P63/mmc Sr(10-11) on I-42d SiO2(100), fit 2 by ML-r2SCAN+rVV10 (remark: this method failed a lab check) → ideal work of separation (W_sep) 3.03 J/m^2
P-3m1 Co2AlSi2(01-11) on Cmcm ScGe(010) by ML-r2SCAN+rVV10 (remark: this method failed a lab check) → ideal work of separation (W_sep) 2.33 J/m^2
rhombohedral GaF3(01-12) on top of trigonal HfS2(0001), lattice match 2 by ML-r2SCAN+rVV10 (remark: this method failed a lab check) → ideal work of separation (W_sep) 0.17 J/m^2
cubic BaF2(111) on top of rhombohedral NaNO3(10-11) by ML-r2SCAN+rVV10 (remark: this method failed a lab check) → ideal work of separation (W_sep) 0.40 J/m^2
P-4m2 HgCdTe2(100) [zincblende (110)] on Fm-3m LaP(100) by ML-r2SCAN+rVV10 (remark: this method failed a lab check) → ideal work of separation (W_sep) 0.60 J/m^2
cubic HfB12(111) on top of rhombohedral GeSb2Te4(0001) by ML-r2SCAN+rVV10 (remark: this method failed a lab check) → ideal work of separation (W_sep) 0.80 J/m^2
P42/mnm TaO2(100) on C2/m Al2O3(100) by ML-r2SCAN+rVV10 (remark: this method failed a lab check) → ideal work of separation (W_sep) 0.90 J/m^2
rhombohedral LiPb(11-20) on top of tetragonal SnO2(110), lattice match 2 by ML-r2SCAN+rVV10 (remark: this method failed a lab check) → ideal work of separation (W_sep) 1.72 J/m^2
orthorhombic RuGa2(001) on top of tetragonal TiAl3(101) by ML-r2SCAN+rVV10 (remark: this method failed a lab check) → ideal work of separation (W_sep) 3.51 J/m^2
Pnma Nb2C(100) on I-42d CuInSe2(110) by ML-r2SCAN+rVV10 (remark: this method failed a lab check) → ideal work of separation (W_sep) 2.52 J/m^2
orthorhombic ZrSi(111) on top of defect chalcopyrite ZnAl2Se4(100) by ML-r2SCAN+rVV10 (remark: this method failed a lab check) → ideal work of separation (W_sep) 0.80 J/m^2
Fm-3m KBr(100) on Fm-3m Cs2ZrCl6(111) by ML-r2SCAN+rVV10 (remark: this method failed a lab check) → ideal work of separation (W_sep) 0.20 J/m^2
rocksaline MgMoN2(10-12) on top of monoclinic TaON(111) by ML-r2SCAN+rVV10 (remark: this method failed a lab check) → ideal work of separation (W_sep) 2.42 J/m^2
cubic CoSi2(110) on top of tetragonal InGaP2(112) [zincblende (110)], lattice match 3 by ML-r2SCAN+rVV10 (remark: this method failed a lab check) → ideal work of separation (W_sep) 2.00 J/m^2
Im-3m Nb(110) on Pnma NiSi(111), fit 4 by ML-r2SCAN+rVV10 (remark: this method failed a lab check) → ideal work of separation (W_sep) 4.36 J/m^2
trigonal SrMg2Sb2(0001) on top of cubic Rb2Se(110) by ML-r2SCAN+rVV10 (remark: this method failed a lab check) → ideal work of separation (W_sep) 0.60 J/m^2
Pmc21 AlGaN2(100) [wurtzite (11-20)] on P63/mmc MoTe2(0001) by ML-r2SCAN+rVV10 (remark: this method failed a lab check) → ideal work of separation (W_sep) 0.45 J/m^2
hexagonal MoS2(0001) on top of spinel MgIn2S4(100) by ML-r2SCAN+rVV10 (remark: this method failed a lab check) → ideal work of separation (W_sep) 0.21 J/m^2
L12 VIr3(110) on top of orthorhombic Ru2Si(001), lattice match 2 by ML-r2SCAN+rVV10 (remark: this method failed a lab check) → ideal work of separation (W_sep) 5.32 J/m^2
β-Ba2TiO4(010) on top of cubic CaTe(100), lattice match 2 by ML-r2SCAN+rVV10 (remark: this method failed a lab check) → ideal work of separation (W_sep) 0.60 J/m^2
cubic Fe(111) on top of cubic ScPtSb(110) by ML-r2SCAN+rVV10 (remark: this method failed a lab check) → ideal work of separation (W_sep) 2.70 J/m^2
pyrite-type RuSe2(100) on top of rhombohedral ZnTiO3(10-14) by ML-r2SCAN+rVV10 (remark: this method failed a lab check) → ideal work of separation (W_sep) 0.90 J/m^2
hexagonal InGaO3(0001) on top of hexagonal CdS(10-10) by ML-r2SCAN+rVV10 (remark: this method failed a lab check) → ideal work of separation (W_sep) 0.76 J/m^2
monoclinic Ba3P14(011) on top of tetragonal CuGaS2(101) by ML-r2SCAN+rVV10 (remark: this method failed a lab check) → ideal work of separation (W_sep) 0.53 J/m^2